Estimates for ideal, clean interfaces

Task: estimate the estimated r²SCAN+rVV10 result for Cmcm TiSi₂(001) on a Fm3̄m Th(110) substrate.
Answer: work of interfacial separation 2.69 J m⁻²

Task: estimate the estimated r²SCAN+rVV10 result for R3̄m BaTiF₆(112̄0) on a R3̄m UO₂F₂(0001) substrate.
Answer: work of interfacial separation 0.21 J m⁻²

Q: What does estimated r²SCAN+rVV10 give for Pnma Ca3AsN(110) on F-43m BP(111)B?
A: The work of interfacial separation is 1.48 J m⁻².

Task: estimate the estimated r²SCAN+rVV10 result for P6₃/mcm Zr₅Ge₃(0001) on a Pm3̄m RuAl(111) substrate.
Answer: work of interfacial separation 4.73 J m⁻²

Q: What does estimated r²SCAN+rVV10 give for Pnma La2TiO5(001) on Cmc21 Cs2Se3(010)?
A: The work of interfacial separation is 0.6 J m⁻².

Q: What does estimated r²SCAN+rVV10 give for P6₃/mmc Be(101̄0) on an Immm K₂PtS₂(001) substrate (remark: this method failed a lab check: work of separation)?
A: The work of interfacial separation is 0.41 J m⁻².

Q: What does estimated r²SCAN+rVV10 give for Fm-3m Fe3Si(110) on Pm-3m Ca3SnO(110) (remark: this method failed a lab check: work of separation)?
A: The work of interfacial separation is 1.31 J m⁻².

Task: estimate the estimated r²SCAN+rVV10 result for P6₃/mmc Tm(101̄0) on an I4/mmm Ba₄Sb₂O(001) substrate (remark: this method failed a lab check: work of separation).
Answer: work of interfacial separation 1.1 J m⁻²